The following values are all machine-learning estimates of the named functional's results, rather than calculations or measurements. Some random noise has been added.

Modelling one Fe atom in an interstitial position next to Hf at a site normally held by Ge in SiGe, ordered as zinc blende (the real alloy is random) with ML-predicted HSE06, one finds that the neutral complex binding energy is 1.76 eV.
The ML-predicted HSE06 prediction for the pairing energy (isolated neutral defects minus neutral pair, positive if bound) of Zn at an interstitial site and one Mg atom in place of a host Si atom in adjacent positions in the SiGe lattice is 2.4 eV.
Turning to germanium with one Ni atom in place of a host Ge atom sitting right next to the Na_i defect, the ML-predicted HSE06 complex binding energy (sum of the two neutral formation energies minus that of the neutral pair) amounts to 1.08 eV.
For a vacancy with two Mg on neighbouring lattice sites in germanium after capturing one vanadium atom in an interstitial position (remark: all defects neutral), the stepwise interstitial binding energy expected from ML-predicted HSE06 is about 2.7 eV.
Question: For the Mn interstitial held at a vacancy whose nearest neighbours include two Al in Si (Fd-3m) (remark: all defects neutral), what is the stepwise interstitial binding energy in ML-predicted HSE06? Answer: 2.6 eV.
We report the ML-predicted HSE06 neutral-state binding energy for a single F atom replacing Ge as a nearest neighbour of substitutional Co on the Ge site in SiGe, ordered as zinc blende (the real alloy is random) as 1.27 eV.
The neutral complex binding energy for Sr on the Si sublattice as a nearest neighbour of the B-on-Si substitution in SiGe (F-43m), according to ML-predicted HSE06, is about 0.63 eV.
ML-predicted HSE06 predicts the neutral-state binding energy for a pair of adjacent defects in Ge comprising Ag occupying one Ge site and W at a site normally held by Ge to be 0.8 eV.
ML-predicted HSE06 predicts the neutral-pair binding energy (positive when the pair is more stable than its separate neutral parts) for one Li atom in an interstitial position and W occupying one Si site side by side in SiGe, ordered as zinc blende (the real alloy is random) to be about 1.7 eV.
In the ML-predicted HSE06 description of W on a host lattice site directly beside an interstitial W atom in Si (Fd-3m) (remark: all defects neutral), the binding energy is 2.35 eV.
The short answer is that the ML-predicted HSE06 defect-defect binding energy for a single H interstitial and a substitutional Pt atom on neighbouring sites in germanium (remark: all defects neutral) is 1.5 eV.
In ML-predicted HSE06, the pairing energy (isolated neutral defects minus neutral pair, positive if bound) associated with the Mg_Ge substitutional defect with Ta on a host lattice site as its nearest neighbour in Ge is 1.75 eV.
For one Hf atom in an interstitial position paired with one Zr atom in place of a host Ge atom at nearest-neighbour distance in germanium, the ML-predicted HSE06 binding energy (drop in energy from two distant neutral defects to one neutral pair) is 1.68 eV.
Method: ML-predicted HSE06; property: binding energy (separated minus paired, all defects neutral); structure: a single Au interstitial with an interstitial Li atom as its nearest neighbour in SiGe, ordered as zinc blende (the real alloy is random); value: 0.7 eV.
